At the ML-r2SCAN with HSE06 band edges level, Li_{Sr} in Sr4RhTaO8 (space group Cmmm) (remark: further charges may be stable) shows a (0/-) acceptor level above the valence band of 0.80 eV.

At the ML-DD-RSH-CAM level, v_{S} in Ag2CdSiSe3S (space group Cm) (remark: further charges may be stable) shows a (0/-) acceptor level above the valence band of 1.62 eV.

At the ML-r2SCAN with HSE06 band edges level, Li on Sr's site in SrZrP2 (space group I-42d) (remark: further charges may be stable) shows a (0/-) acceptor level above the valence band of 0.13 eV.

At the ML-r2SCAN with HSE06 band edges level, N_{O} in perovskite BiInO3 (space group Pna21) (remark: further charges may be stable) shows a (0/-) acceptor level above the valence band of 1.12 eV.

At the ML-DD-RSH-CAM level, N on S's site in GaS (space group P63/mmc) (remark: further charges may be stable) shows a (0/-) acceptor level above the valence band of 0.98 eV.

According to ML-r2SCAN with HSE06 band edges, Mg_{Al} in spodumene (LiAlSi2O6) (remark: further charges may be stable) has a (0/-) acceptor level above the valence band of 1.82 eV.

According to ML-DD-RSH-CAM, P vacancy in MgZnSi2P4 (space group I-4) (remark: further charges may be stable) has a (0/-) acceptor level above the valence band of 1.39 eV.

According to ML-r2SCAN+rVV10 with HSE06 band edges, O on Cl's site in AgBi2Se3Cl (space group P21/m) (remark: further charges may be stable) has a (0/-) acceptor level above the valence band of 0.00 eV.

At the ML-r2SCAN with HSE06 band edges level, K_{Ba} in Ba5SrO6 (space group C2/m) (remark: further charges may be stable) shows a (0/-) acceptor level above the valence band of 0.39 eV.

According to ML-r2SCAN with HSE06 band edges, S on Si's site in ZnBeSi2N4 (space group I-4) (remark: further charges may be stable) has a (0/-) acceptor level above the valence band of 3.97 eV.

According to ML-HSE, Ga_{Sb} in BaSb2B2O7 (space group R32) (remark: further charges may be stable) has a (0/-) acceptor level above the valence band of 2.98 eV.

According to ML-HSE, Li_{Cd} in CdTe (space group F-43m) (remark: further charges may be stable) has a (0/-) acceptor level above the valence band of 0.06 eV.

At the ML-DD-RSH-CAM level, La_{In} in InAlN2 (space group I-42d) (remark: further charges may be stable) shows a (0/-) acceptor level above the valence band of 3.56 eV.

At the ML-HSE level, N_{O} in Sr6Pd5O15 (space group C2) (remark: further charges may be stable) shows a (0/-) acceptor level above the valence band of 1.19 eV.

At the ML-HSE level, B_{Sn} in MgSnO3 (space group Pnma) (remark: further charges may be stable) shows a (0/-) acceptor level above the valence band of 1.33 eV.

According to ML-r2SCAN with HSE06 band edges, Nd on Zn's site in ZnV2O6 (space group C2/m) (remark: further charges may be stable; 4f levels left out) has a (0/-) acceptor level above the valence band of 3.61 eV.

At the ML-HSE level, C on As's site in KNa5AlAs3 (space group P-1) (remark: further charges may be stable) shows a (0/-) acceptor level above the valence band of 0.86 eV.

According to ML-HSE, Ti on Ta's site in NaLiTa2S6 (space group R3) (remark: further charges may be stable) has a (0/-) acceptor level above the valence band of 0.27 eV.

According to ML-r2SCAN with HSE06 band edges, Fe_{Al} in FrAlO2 (space group R-3m) (remark: further charges may be stable) has a (0/-) acceptor level above the valence band of 3.57 eV.

According to ML-HSE, N_{i} in ZnCN2 (space group I-4m2) (remark: further charges may be stable) has a (0/-) acceptor level above the valence band of 1.87 eV.

At the ML-r2SCAN with HSE06 band edges level, v_{La} in LaHfSbO5 (space group P4/mmm) (remark: further charges may be stable) shows a (0/-) acceptor level above the valence band of 0.44 eV.

According to ML-HSE, vanadium on the Cu site in Ca3Zr3Cu4O11 (space group Cmmm) (remark: further charges may be stable) has a (0/-) acceptor level above the valence band of 2.84 eV.

According to ML-r2SCAN with HSE06 band edges, Ni_{In} in pyrochlore In2Si2O7 (remark: further charges may be stable) has a (0/-) acceptor level above the valence band of 1.59 eV.

At the ML-r2SCAN with HSE06 band edges level, Be_{O} in Be7Si2O11 (space group P21) (remark: further charges may be stable) shows a (0/-) acceptor level above the valence band of 5.87 eV.

According to ML-r2SCAN+rVV10 with HSE06 band edges, H_{C} in C13H18O2S5 (space group C2/c) (remark: further charges may be stable) has a (0/-) acceptor level above the valence band of 2.02 eV.

According to ML-r2SCAN with HSE06 band edges, v_{Cu} in SrCu2Te2 (space group I-43d) (remark: further charges may be stable) has a (0/-) acceptor level above the valence band of 0.03 eV.

At the ML-r2SCAN with HSE06 band edges level, v_{Cu} in wurtzstannite Cu2ZnSiSe4 (remark: further charges may be stable) shows a (0/-) acceptor level above the valence band of 0.05 eV.

According to ML-r2SCAN+rVV10 with HSE06 band edges, v_{Y} in K2Y4Cu4Se9 (space group C2/m) (remark: further charges may be stable) has a (0/-) acceptor level above the valence band of 0.05 eV.

At the ML-r2SCAN with HSE06 band edges level, O_{i} in Ba3Mo2O9 (space group R-3c) (remark: further charges may be stable) shows a (0/-) acceptor level above the valence band of 2.68 eV.

According to ML-r2SCAN with HSE06 band edges, Al_{Si} in SiC (space group P3m1) (remark: further charges may be stable) has a (0/-) acceptor level above the valence band of 0.40 eV.

At the ML-r2SCAN with HSE06 band edges level, Sc_{La} in La3YO6 (space group Ia-3) (remark: further charges may be stable) shows a (0/-) acceptor level above the valence band of 4.60 eV.